Rough figures, taken from calculations and perturbed at random

With approximate HSE06, we obtain for a S_N-V_N pair in c-BN (remark: S_N–v_N can rearrange into a lower defect; at or just beyond a band edge in HSE06) a transition level above valence band (+3/+2) of 0.32 eV.
Calculations on an Al_Si-B_Si pair in zircon-type HfSiO₄ with approximate HSE06 (remark: Al_Si–B_Si can rearrange into a lower defect) yield a binding energy (positive if they attract) (Al_Si(-1) + B_Si(+1) → Al_Si–B_Si(0)) of 0.72 eV.
Calculations on interstitial H (Hᵢ) diffusion in bcc Mo with approximate r²SCAN yield a migration barrier (in all three dimensions) of 0.14 eV.
Calculations on a C_Si-C_Si pair in 3C-SiC in F4̄3m with approximate HSE06 yield a binding energy (positive if they attract) (C_Si(0) + C_Si(0) + 2 h⁺ → C_Si–C_Si(+2)) of 0.76 eV.
Calculations on a Ti_Hf-Y_Hf pair in baddeleyite-type HfO₂ with approximate HSE06 yield a binding energy (positive if they attract) (Ti_Hf(0) + Y_Hf(-1) → Ti_Hf–Y_Hf(-1)) of 0.04 eV.
With approximate HSE06, we obtain for an Y_Al-Nᵢ pair in wurtzite AlN in P6₃mc a binding energy (positive if they attract) (between neutral defects) of 0.94 eV.
Calculations on a B_Mg-Na_Mg pair in rock-salt MgO with approximate HSE06 yield a transition level above valence band (-1/-2) of 6.15 eV.
With approximate HSE06, we obtain for a Si_Zr-Y_Zr pair in m-ZrO₂ a binding energy (positive if they attract) (between neutral defects) of 0.65 eV.
Calculations on a Be_Ga-Hᵢ pair in β-Ga₂O₃ with approximate HSE06 yield a binding energy (positive if they attract) (Be_Ga(0) + H_i(+1) → Be_Ga–H_i(+1)) of 0.29 eV.
With approximate HSE06, we obtain for a Cd_Ga-F_N pair in wurtzite GaN in P6₃mc a binding energy (positive if they attract) (Fermi level at the valence band's top) of 1.08 eV.
Calculations on a S_P-Hᵢ pair in zinc-blende InP with approximate HSE06 yield a binding energy (positive if they attract) (S_P(+1) + H_i(+1) → S_P–H_i(+2)) of -0.88 eV.
Calculations on interstitial Br (Brᵢ) diffusion in bixbyite In₂O₃ (q=-1) with approximate HSE06 (remark: In r2SCAN a form with the displaced host atom further from the guest, or the host further rearranged, lies up to 0.3 eV below the lowest compact form) yield a migration barrier (in all three dimensions) of 2.06 eV.
Calculations on a Zn_Al-Zn_Al pair in sapphire (Al₂O₃) with approximate HSE06 yield a transition level above valence band (+1/0) of 0.18 eV.
Calculations on a V_Hf center in HfZrO₄ in Pc (modeled as an ordered alloy) with approximate HSE06 (remark: the host may rearrange around v_Hf(-1); v_Hf can rearrange into a lower defect) yield a transition level above valence band (-1/-2) of 1.69 eV.
With approximate r²SCAN, we obtain for interstitial Pd (Pdᵢ) diffusion in α-quartz SiO₂ (q=+1, unpaired electrons: 1) a migration barrier (along [0 0 1]) of 0.58 eV.
With approximate HSE06, we obtain for a V_S-Hᵢ pair in tungstenite (WS₂) in P6₃/mmc a transition level above valence band (+1/0) of 0.64 eV.
With approximate HSE06, we obtain for a Te_As-Hᵢ pair in cubic GaAs a binding energy (positive if they attract) (Fermi level at mid-gap) of 0.33 eV.
With approximate HSE06, we obtain for interstitial Ge (Geᵢ) diffusion in bixbyite Sc₂O₃ (q=0) a migration barrier (in all three dimensions) of 1.46 eV.
Calculations on a Ge_C-O_C pair in diamond (C) with approximate HSE06 yield a binding energy (positive if they attract) (Fermi level at the conduction band's bottom) of 3.39 eV.
With approximate HSE06, we obtain for Mo migration by the interstitial mechanism in Ge in Fd-3m (diamond-cubic, charge 0) (remark: At the highest saddle the closed shell isn't the lowest electronic state; If the spin changes on the way, to 2 unpaired electrons, the barrier in r2SCAN in the smaller cell could be as low as 0.80 eV; If the spin changes on the way, to 4 unpaired electrons, the barrier in r2SCAN could be as low as 0.80 eV; If the spin changes on the way, to 4 unpaired electrons, the barrier in HSE06 could be as low as 0.87 eV) a migration barrier (in all three dimensions) of 2.25 eV.
Calculations on an Au_Si-Crᵢ pair in diamond cubic Si with approximate HSE06 yield a binding energy (positive if they attract) (Fermi level at the valence band's top) of 0.34 eV.
Calculations on Zn on Ga's site next to Zn on Ga's site in InGaZnO4 in P2/m (an ordered alloy) with approximate HSE06 yield a binding energy (positive if they attract) (Zn_Ga(0) + Zn_Ga(0) → Zn_Ga–Zn_Ga(0)) of 0.61 eV.
With approximate HSE06, we obtain for a B_Si-V_Si pair in zinc-blende SiGe (modeled as an ordered alloy) (remark: B_Si–v_Si can rearrange into a lower defect) a transition level above valence band (-1/-2) of 0.6 eV.
Calculations on a Re_Mo center in 2H-MoS₂ with approximate HSE06 (remark: the donor level of Re_Mo is probably too deep; at or just beyond a band edge in HSE06) yield a transition level above valence band (0/-1) of 1.96 eV.
Calculations on Al on Ge's site next to Al on Ge's site in alpha-quartz GeO2 in P3121 with approximate HSE06 (remark: the host may rearrange around Al_Ge–Al_Ge(+1); a lower state of Al_Ge–Al_Ge(+1) may be missing) yield a binding energy (positive if they attract) (Al_Ge(0) + Al_Ge(+1) → Al_Ge–Al_Ge(+1)) of 1.93 eV.
With approximate HSE06, we obtain for Be on Ga's site next to a vacancy of Ga in zinc-blende GaSb in F-43m (remark: Be_Ga–v_Ga(-1) may not be converged) a transition level below conduction band (-1/-2) of 0.76 eV.
With approximate HSE06, we obtain for a C_N-V_N pair in Si₂N₂O in Cmc2₁ (remark: C_N–v_N can rearrange into a lower defect; v_N can rearrange into a lower defect) a binding energy (positive if they attract) (Fermi level at the conduction band's bottom) of -0.89 eV.
Calculations on a Mg_Al-Hᵢ pair in rhombohedral perovskite LaAlO₃ with approximate HSE06 yield a binding energy (positive if they attract) (Mg_Al(+1) + H_i(+1) → Mg_Al–H_i(+2)) of 0.02 eV.
Calculations on F on O's site next to F on O's site in cubic Y2O3 in Ia-3 with approximate HSE06 yield a binding energy (positive if they attract) (F_O(-1) + F_O(-1) → F_O–F_O(-2)) of 0.08 eV.
With approximate HSE06, we obtain for a Be_Ga-V_Ga pair in CuAu-I ordered InGaAs₂ in P4̄m2 (modeled as an ordered alloy) (remark: Be_Ga–v_Ga(0) can rearrange into a lower defect; the host may rearrange around Be_Ga–v_Ga(0); Be_Ga–v_Ga can rearrange into a lower defect; v_Ga can rearrange into a lower defect) a binding energy (positive if they attract) (Be_Ga(-1) + v_Ga(-1) + 2 h⁺ → Be_Ga–v_Ga(0)) of 0.22 eV.
With approximate r²SCAN, we obtain for C migration by the interstitial mechanism in La2O3 in P-3m1 (hexagonal, charge +4) (remark: The lowest form's or the saddle's largest moves, in the smaller cell and then in HSE06, add up to over 0.8 Å, so HSE06's value is less sure) a migration barrier (within the (0 0 1) plane) of 1.59 eV.
With approximate r²SCAN, we obtain for diffusion of Ca-site In via Ca vacancies in fluorite-type CaF₂ (q=-1) a migration barrier (in all three dimensions) of 2.69 eV.